Learned estimates of DFT results for possibly hypothetical materials

ML-r²SCAN gives IrRhNi3 in P-1 a free-carrier plasma frequency of 4.05 eV.
ML-r²SCAN gives AuRh2Hf in P4/mmm a free-carrier plasma frequency of 4.33 eV.
ML-r²SCAN gives Au2Pd2Mn in C2/m a free-carrier plasma frequency of 5.09 eV.
ML-r²SCAN gives Zr16SbAs7Se8 in P63/mmc a free-carrier plasma frequency of 2.34 eV.
ML-r²SCAN predicts that Pt3LuCa4O12 in P-3m1 has a free-carrier plasma frequency of 0.83 eV.
ML-r²SCAN predicts that Rh4PtRuPdAg2 in I4/mmm has a free-carrier plasma frequency of 4.97 eV.
ML-r²SCAN predicts that Sn2Sc3Ba2O2 in I4/mmm has a free-carrier plasma frequency of 1.68 eV.
ML-r²SCAN predicts that Ga28ScZr3La8 in P4mm has a free-carrier plasma frequency of 3.18 eV.
ML-r²SCAN predicts that CoCrLaSi2 in P4/nmm has a free-carrier plasma frequency of 2.42 eV.
ML-r²SCAN gives CuPt5Y6 in P63/mcm a free-carrier plasma frequency of 3.69 eV.
ML-r²SCAN predicts that Ga4PdPt3Ba2 in P4/mmm has a free-carrier plasma frequency of 4.38 eV.
ML-r²SCAN gives Ru6Ti5Sb in Immm a free-carrier plasma frequency of 2.43 eV.